Output of a DFT surrogate for materials that may not exist:

Hf3VN4 (R-3m), V and Hf on each other's sites, charge: 0
functional: ML-r2SCAN
energy required to interchange two atoms on nearby lattice sites: 0.9 eV

Fe4Si2P4W2Au (I4), Au and W on each other's sites, charge: 0
functional: ML-r2SCAN
energy required to interchange two atoms on nearby lattice sites: 2.7 eV

As2Se2S (Ia-3d), S and As on each other's sites, charge: 0
functional: ML-r2SCAN
energy required to interchange two atoms on nearby lattice sites: 1.6 eV

Mg3Ti9O20 (P1), Mg_O + O_Mg antisite pair, charge: 0
functional: ML-r2SCAN+U
energy required to interchange two atoms on nearby lattice sites: 5.7 eV

In3AlAs4 (I-42m), Al and In on each other's sites, charge: 0
functional: ML-r2SCAN+rVV10
energy required to interchange two atoms on nearby lattice sites: 0.0 eV

MoGe3P5 (P6_3/mmc), Ge_Mo + Mo_Ge antisite pair, charge: 0
functional: ML-r2SCAN
energy required to interchange two atoms on nearby lattice sites: 2.9 eV

YBi5Ti3MoO18 (P1), Ti_Y + Y_Ti antisite pair, charge: 0
functional: ML-r2SCAN
energy required to interchange two atoms on nearby lattice sites: 1.0 eV

Mg2Au2In (P4/mbm), In and Au on each other's sites, charge: 0
functional: ML-r2SCAN
energy required to interchange two atoms on nearby lattice sites: 0.9 eV